Machine-learning estimates, not calculations

compound & theory & remark & work of separation [J/m²] \\
\hline
cubic TiN(100) on a monoclinic SrBi$_2$O$_4$(100) substrate & ML-predicted r²SCAN+rVV10 & this method failed a lab check: work of separation & 0.7 \\
orthorhombic YGe$_3$(010) on a cubic Na(100) substrate & ML-predicted r²SCAN+rVV10 & - & 1.2 \\
P63/mmc Zr3Al3C5(0001) on Im-3m Li(110) & ML-predicted r²SCAN+rVV10 & - & 2.1 \\
cubic MgPd(110) on an orthorhombic CrB(111) substrate & ML-predicted r²SCAN+rVV10 & - & 2.8 \\
Pm-3m Fe4N(110) on Pm-3m ErMg(100) & ML-predicted r²SCAN+rVV10 & - & 3.1 \\
orthorhombic Ni$_2$Ge(100) on a hexagonal YSi$_2$(11-20) substrate & ML-predicted r²SCAN+rVV10 & - & 2.9 \\
NiAl(110) on AlN(11−20) (wurtzite structure) & ML-predicted r²SCAN+rVV10 & this method failed its lab check & 1.7 \\
hexagonal MoC(10-10) on an orthorhombic SrCaGe(001) substrate & ML-predicted r²SCAN+rVV10 & this method failed a lab check: work of separation & 1.9 \\